Machine-learning estimates, not calculations

monoclinic HfO2 [P21/c], As on Hf's site next to Y on Hf's site by ML-estimated HSE06 -> fixed-charge binding energy (q = 0) 0.5 eV